Estimated by a model fitted to DFT

| crystal | functional | remark | work per unit area to separate the interface into two free surfaces [J/m²] |
|---|---|---|---|
| β-W(111)/praseodymium oxysulfide (0001) junction | ML-estimated r2SCAN+rVV10 | this method failed a lab check: work of separation | 2.6 |
| I4/mmm In(110) on P63/mmc Cr2AlC(0001) | ML-estimated r2SCAN+rVV10 | - | 3.1 |